{"formula": "InAlAs (50% In)/AlGaAs (43.75% Al) heterojunction, (001) orientation, at the in-plane lattice constant of GaAs", "xc": "ML-HSE06+SOC", "remark": "this method failed a lab check", "electron barrier from the first layer into the second [eV]": 0.27}